1. BiMgBa2As (Cmc21, No. 36), Bi monovacancy (V_Bi): ML-DD-RSH-CAM (remark: further charges may be stable) (1+/0) defect level above the top of the valence band 1.21 eV
2. SiC(110) [F-43m] on Ca2Si(001): ML-r2SCAN+rVV10 (remark: this method failed a lab check) W_sep 1.97 J m-2
3. amorphous Si74As26 oxide: ML-DFT (r2SCAN) (remark: a learned potential made the glass) static dielectric constant 4.45
4. P63/mmc Ti3SiC2(0001) on P-421m BaSe3(100): ML-r2SCAN+rVV10 with HSE06 band edges (remark: this method failed a lab check) n-type SBH 1.17 eV
5. (11-20)-oriented BeReY2MnH12 surface (R3m, No. 160): ML-DFT (r2SCAN) ionization energy 3.85 eV
6. Cd3Zr2 (I4/mmm, No. 139): ML-DFT (r2SCAN) α_V/3 at room temperature 13.0 ×10⁻⁶ K⁻¹
7. Co2Fe3NbP6O24 (P21/c, No. 14), at T = 300 K: ML-r2SCAN+U κ_L (isotopically pure) 2.65 W/m·K
8. interface between HfPt3 and 6H-SiC(000-1): ML-r2SCAN with HSE06 band edges (remark: this method failed a lab check) n-type SBH 0.88 eV
9. Na3Rh4 (Immm), (112) surface: ML-r2SCAN+rVV10 work function 3.12 eV
10. ZnGdSi3 (Cmmm, No. 65), pair of Zn_Gd and Gd_Zn antisite defects, charge: 0: ML-DFT (r2SCAN) antisite pair formation energy (nearby sites) 2.54 eV
11. Sc2AgLiSe4 (P2/m, No. 10), Ag monovacancy (V_Ag), Δμ at the growth limit of lowest defect ΔH_f: ML-r2SCAN with HSE06 band edges (remark: further charges may be stable) defect formation energy at mid-gap -0.46 eV
12. VGaSi22O48 (C2, No. 5), v_O migration, ion charge: -2, path: the easiest: ML-HSE06 on a learned potential's paths diffusion energy barrier 1.34 eV
13. amorphous SiO2/HfO2 with an oxide layer of 75% Rb and 25% V: ML-DFT (r2SCAN) (remark: a learned potential made the glass; this method failed a lab check; the HfO2 is largely crystalline) ΔV_th -1.610 V
14. a-ZrO2–largely disordered Zr3Cr interface: ML-DFT (r2SCAN) (remark: a learned potential made the glass; this method failed a lab check) effective work function 3.62 eV
15. Np2KCsH4I16 (R-3m, No. 166): ML-r2SCAN+rVV10 hole effective mass 2.81 mₑ
16. BiGa (C2/m, No. 12): ML-hybrid DFT (HSE06) estimated electronic band gap 0.00 eV
17. BiK3Te3 (P1, No. 1): ML-r2SCAN+rVV10 electron band mass 0.98 mₑ
18. a-Al2O3–largely disordered La3Sc interface: ML-DFT (r2SCAN) (remark: a learned potential made the glass; this method failed a lab check) effective work function 3.27 eV
19. Bi3Nb12ReO36 (P1): ML-DFT (r2SCAN) electron band mass 3.1 mₑ
20. amorphous Ga–Si–Te (21 at.% Ga, 36 at.% Si and 43 at.% Te): ML-r2SCAN+rVV10 (remark: a learned potential made the glass) energy of formation -0.03 eV per atom
21. InGaSb (In fraction 0.0625)/Cd0.3125Mg0.6875Se0.5Te0.5 interface, coherently strained to (001)-oriented GaSb: ML-HSE06 + SOC (remark: this method failed a lab check) barrier height for holes going from In0.0625Ga0.9375Sb to Cd0.3125Mg0.6875Se0.5Te0.5 1.46 eV
22. SiMoO4 (I41md): ML-r2SCAN+U and HSE06 ε(0) 18.6
23. Ba2ScUO6 (Pnma): ML-r2SCAN+U hole effective mass 28.5 mₑ
24. (001)-oriented SrSe2H14B2 surface (Pbcn, No. 60), from the bulk band edges: ML-hybrid DFT (HSE06) ionization energy 7.43 eV
25. Bi2O3 (Pnma), (100) surface, from the bulk band edges: ML-r2SCAN+U ionization energy 5.42 eV
26. RhNb4Ti4 (I4/mmm, No. 139): ML-DFT (r2SCAN) shear modulus G 40.9 GPa
27. OsTiYO6 (P312, No. 149): ML-DFT (r2SCAN) estimated electronic band gap 1.19 eV
28. AlZnSN (P41, No. 76): ML-DFT (r2SCAN) shear modulus G 64 GPa
29. (110)-oriented PNb2N5 surface (Cmc21, No. 36): ML-DFT (r2SCAN) ionization energy 5.85 eV
30. GaIn3Se5S3 (P1, No. 1): ML-r2SCAN and r2SCAN+rVV10 high-frequency dielectric constant ε_∞ 6.93
31. WV7La8O32 (P1, No. 1), W monovacancy (v_W), Δμ at the growth limit of lowest defect ΔH_f: ML-r2SCAN with HSE06 band edges (remark: further charges may be stable) defect formation energy at mid-gap 3.15 eV
32. ML GeS on a Cu(100) electrode: ML-r2SCAN+rVV10 ideal work of separation (unrelaxed) 1.27 J m-2